Machine-learning estimates, not calculations

{"compound": "hexagonal Zr5Si3(10-10) on a perovskite lanthanum lutetium oxide (100) substrate", "method": "ML-estimated r2SCAN+rVV10", "remark": "this method failed a lab check: work of separation", "work of separation W_sep [J/m^2]": 2.2}
{"compound": "Sc(0001) on CaZrO3(001) (orthorhombic perovskite structure)", "method": "ML-estimated r2SCAN+rVV10", "remark": "this method failed a lab check: a work of adhesion's change between two substrates", "work of separation W_sep [J/m^2]": 2.3}
{"compound": "hexagonal hafnium(10-10) on a scheelite-type CaZnF4(101) substrate", "method": "ML-estimated r2SCAN+rVV10", "remark": "this method failed a lab check: work of separation", "work of separation W_sep [J/m^2]": 3.2}
{"compound": "tetragonal digallium pentatelluride (100) on a cubic strontium fluoride (111) substrate", "method": "ML-estimated r2SCAN+rVV10", "work of separation W_sep [J/m^2]": 0.2}